1. I6 Pd1 Pr3 Pt1 Sc3 in R-3m: ML-r2SCAN+rVV10 Young's modulus 34.0 GPa